Values estimated by a neural network for known or invented materials (not first-principles results):

* C₁₃H₉ClF₂Sn₂O (space group Cc, monoclinic): ML-r2SCAN+rVV10 electron effective mass 4.8 m_e
* Ca₇Ag₁₆HgTe₁₆ (space group P2/m, monoclinic): ML-r2SCAN, without spin-orbit coupling, over all directions electron effective mass 0.237 m_e
* Na₃HfBeBiF₁₂ (space group P2₁/m, monoclinic): ML-DFT (r2SCAN) electron effective mass 4.1 m_e
* GaSi₃Se₄ (space group Cm, monoclinic): ML-r2SCAN+rVV10 electron effective mass 0.52 m_e
* Mg2HgTe3 (space group Cmc21): ML-DFT (r2SCAN) electron effective mass 0.168 m_e
* Sr₂Mg₃S₅ (space group P3, trigonal): ML-DFT (r2SCAN) electron effective mass 0.47 m_e
* Li₃AgSe₂ (space group Ibam, orthorhombic): ML-DFT (r2SCAN) electron effective mass 0.38 m_e
* Be₂PtO₄ (space group Imma, orthorhombic): ML-DFT (r2SCAN) electron effective mass 0.78 m_e